Within ML-r²SCAN with HSE06 band edges, Sr-site Pt (PtSr) in O9Sr3W2 in C2/c, No. 15 (remark: further charges may be stable) is found to have a (+/0) defect level above the top of the valence band of 1.8 eV. Within ML-r²SCAN+rVV10 with HSE06 band edges, a W-on-Eu antisite (WEu) in ordered EuTa2W0.5Mo0.5S6 in Amm2, No. 38 (remark: further charges may be stable) is found to have a (+/0) defect level above the top of the valence band of 0.6 eV. Within ML-HSE, O-site N (NO) in CaO6TeTi in P312, No. 149 (remark: further charges may be stable) is found to have a (+/0) defect level above the top of the valence band of 1.4 eV. An O vacancy (VO) in AlNaO2 in P63/mmc, No. 194 was studied in ML-HSE (remark: further charges may be stable), where its (+/0) defect level above the top of the valence band equals 4.1 eV.